Values estimated by a neural network for materials that may not exist:

KCdScCl6 (P-31c) / ML-r²SCAN+rVV10 / m_h 9.2 m_e